According to ML-r2SCAN meta-GGA, Cd2Sr2P2O (Pmc2_1) has a refractive index n of 2.75.

According to ML-r2SCAN+rVV10, InRbCs2Sb2 (Ibam) has a SOC-corrected formation energy of -0.60 eV atom⁻¹.

At the ML-r2SCAN meta-GGA level, MgSr2O2Br2 (C2/m) shows a spacing of the two lowest CBs of 1.13 eV.

According to ML-r2SCAN meta-GGA, Mn5Ti6 (Immm) has a minimum Drude plasma frequency over polarization directions of 2.75 eV.

At the ML-r2SCAN+rVV10 level, Ce4CaO9 (Cmc2_1) shows a ρ_calc of 6.38 g/cm^3.

According to ML-r2SCAN+rVV10, Fe2CsSe3 (Cmcm) has a vib. free energy (200 K) of -5.5 meV atom⁻¹.

According to ML-r2SCAN meta-GGA, Rh8PtIn12VMg2 (I-42m) has an energy width ΔE of the hyperbolic window of 0.000 eV.

According to ML-r2SCAN+rVV10, C13H9ClOS (P21) has a spacing of the two lowest CBs of 0.01 eV.

According to ML-HSE06 with spin–orbit coupling, the In0.3125Al0.6875As/Zn0.5Cd0.5Se interface, (001) orientation, at the in-plane lattice constant of GaAs has a predicted bandgap of In0.3125Al0.6875As of 1.77 eV.

According to ML-r2SCAN+U, Cr2NiBi3O12 (P2/c) has a mean-field transition temperature T_MF of 62 K.

At the ML-r2SCAN meta-GGA level, Ni4MoTi5 (P4/mmm) shows an imaginary part of the interband dielectric function at 1 eV of 38.6.

At the ML-r2SCAN+rVV10 level, Al(111) (Fm-3m) grown on CuS(0001) (P6_3/mmc) shows a work function difference (Al minus CuS) of 0.28 eV.